Estimates for ideal, clean interfaces

monoclinic Nb$_6$C$_5$ (11$\bar{1}$) on a zircon-type TaBO$_4$ (110) substrate | ML-r2SCAN+rVV10 (remark: this method failed a lab check: work of separation) | interfacial work of separation: 1.8 J m-2
hexagonal WC (11$\bar{2}$0) on a rhombohedral B (01$\bar{1}$2) substrate | ML-r2SCAN+rVV10 (remark: this method failed a lab check: work of separation) | interfacial work of separation: 4.5 J m-2
δ-TaNi$_3$ (100) on an orthorhombic SrCaGe (100) substrate | ML-r2SCAN+rVV10 (remark: this method failed a lab check: work of separation) | interfacial work of separation: 1.7 J m-2
Pnnm PtGe2(110) on Fd-3m Ge(100) | ML-r2SCAN+rVV10 (remark: this method failed a lab check: work of separation) | interfacial work of separation: 1.7 J m-2
hexagonal LiPd (10$\bar{1}$0) on a tetragonal MgF$_2$ (100) substrate | ML-r2SCAN+rVV10 (remark: this method failed a lab check: work of separation) | interfacial work of separation: 0.6 J m-2
orthorhombic SrCaSi (100) on a trigonal SrMg$_2$Bi$_2$ (10$\bar{1}$1) substrate | ML-r2SCAN+rVV10 | interfacial work of separation: 1 J m-2
cubic TbHg (110) on a rutile-type IrO$_2$ (110) substrate | ML-r2SCAN+rVV10 | interfacial work of separation: 4.2 J m-2
orthorhombic Rh$_2$S$_3$ (100) on a hexagonal YCuO$_2$ (11$\bar{2}$2) substrate | ML-r2SCAN+rVV10 | interfacial work of separation: 1.5 J m-2
orthorhombic BaAu$_2$P$_4$ (001) on a trigonal BeF$_2$ (10$\bar{1}$0) substrate | ML-r2SCAN+rVV10 | interfacial work of separation: 0.7 J m-2
Sc (0001)/Nb$_2$C (0001) interface | ML-r2SCAN+rVV10 (remark: this method has passed no lab check, and failed one on pairs that react) | interfacial work of separation: 3.9 J m-2
P-3m1 TiSe2(0001) on R-3m Ca2Pt3O8(0001) | ML-r2SCAN+rVV10 (remark: this method failed a lab check: work of separation) | interfacial work of separation: 0.6 J m-2
cubic NaCl (100) on an orthorhombic CaSnO$_3$ (001) substrate | ML-r2SCAN+rVV10 | interfacial work of separation: 0.5 J m-2